| Formula | Space group | Case | Method | Remark | Trap depth E$_{c}$ − E$_{t}$ (1−/0) [eV] |
|---|---|---|---|---|---|
| Ag$_{2}$BGaS$_{4}$ | I$\bar{4}$ | Ag monovacancy | ML-r²SCAN with HSE06 band edges | further charges may be stable | 2.72 |
| nickelous carbonate | R$\bar{3}$c | Ni-site Cu | ML-r²SCAN with HSE06 band edges | further charges may be stable | 2.18 |
| ScInSe2 | R3m | N on Se's site | ML-r²SCAN+rVV10 with HSE06 band edges | further charges may be stable | 0.38 |
| BaLa$_{2}$O$_{5}$Zn | I4/mcm | Ba-site K | ML-r²SCAN with HSE06 band edges | further charges may be stable | 4.18 |
| BRbS$_{3}$ | P2$_{1}$/c | H in an interstitial position | ML-r²SCAN with HSE06 band edges | further charges may be stable | 2.16 |
| CdGaSbSe | R3m | Ga-site Mn | ML-r²SCAN+rVV10 with HSE06 band edges | further charges may be stable | 0.86 |
| Ag$_{3}$NaSe$_{8}$Si$_{2}$Zn$_{2}$ | Amm2 | Ag monovacancy | ML-hybrid DFT (HSE06) | further charges may be stable | 1.69 |
| CaO$_{6}$PdTe | P312 | Te-site N | ML-r²SCAN with HSE06 band edges | further charges may be stable | 1.50 |
| Li$_{7}$NbO$_{6}$ | R3 | Nb antisite on the Li site | ML-hybrid DFT (HSE06) | further charges may be stable | 0.86 |
| Ge(SO3)2 | P21/c | C on O's site | ML-DD-RSH-CAM | further charges may be stable | 1.86 |
| As$_{2}$Cu$_{2}$GaKS$_{2}$ | C2 | As monovacancy | ML-DD-RSH-CAM | further charges may be stable | 0.96 |
| InNbO$_{6}$Zn$_{2}$ | Fm$\bar{3}$m | O monovacancy | ML-r²SCAN with HSE06 band edges | further charges may be stable | 0.58 |
| GaLiSe$_{3}$Zn | Cm | Se-site N | ML-hybrid DFT (HSE06) | further charges may be stable | 2.15 |
| MgTiO3 | R-3 | V on Ti's site | ML-hybrid DFT (HSE06) | further charges may be stable | 1.68 |
| dimagnesium diphosphate | C2/m | O-site N | ML-hybrid DFT (HSE06) | further charges may be stable | 5.11 |
| CdSiAsP | I212121 | P vacancy | ML-DD-RSH-CAM | further charges may be stable | 1.02 |
| elemental sulfur | P3$_{1}$21 | substitutional As atom | ML-r²SCAN+rVV10 with HSE06 band edges | further charges may be stable | 1.20 |
| Al2GeSe | I-42d | Mg on Al's site | ML-r²SCAN with HSE06 band edges | further charges may be stable | 1.09 |
| Ca3CdS4 | P-43m | S on Cd's site | ML-hybrid DFT (HSE06) | further charges may be stable | 1.68 |
| Ba$_{2}$C$_{6}$Cl$_{6}$MgO$_{6}$ | R$\bar{3}$ | Cl-site Ga | ML-hybrid DFT (HSE06) | further charges may be stable | 1.87 |
| SbScSn | F$\bar{4}$3m | Sn monovacancy | ML-r²SCAN with HSE06 band edges | further charges may be stable | 0.55 |
| actinium(III) chloride | P6$_{3}$/m | Ac-site Ba | ML-r²SCAN+rVV10 with HSE06 band edges | further charges may be stable | 5.03 |
| ordered Cd$_{0.5}$Mg$_{0.5}$Se | P3m1 | Se-site C | ML-r²SCAN+rVV10 with HSE06 band edges | further charges may be stable | 1.35 |
| Tl2ZnSnS4 | Pmn21 | Ge on Zn's site | ML-r²SCAN with HSE06 band edges | further charges may be stable | 0.14 |
| HfAs2O7 | Pa-3 | As on Hf's site | ML-r²SCAN with HSE06 band edges | further charges may be stable | 2.89 |
| C$_{6}$Cu$_{3}$N$_{3}$Na$_{2}$O$_{18}$Tl | R3 | O monovacancy | ML-r²SCAN with HSE06 band edges | further charges may be stable | 0.65 |
| ditantalum pentoxide | C2/c | Ta-site W | ML-r²SCAN with HSE06 band edges | further charges may be stable | 0.72 |
| ZnSnP2 | Pna21 | P on Zn's site | ML-DD-RSH-CAM | further charges may be stable | 0.36 |
| Ac2Ti2O5Te2 | I4/mmm | Ni on Ti's site | ML-r²SCAN with HSE06 band edges | further charges may be stable | 1.24 |
| CuBSeS | Cc | Si on B's site | ML-hybrid DFT (HSE06) | further charges may be stable | 0.40 |
| Ag$_{2}$CaGeS$_{4}$ | I222 | Ca monovacancy | ML-hybrid DFT (HSE06) | further charges may be stable | 1.25 |
| InAsS4 | I-4 | Se on As's site | ML-r²SCAN+rVV10 with HSE06 band edges | further charges may be stable | 1.27 |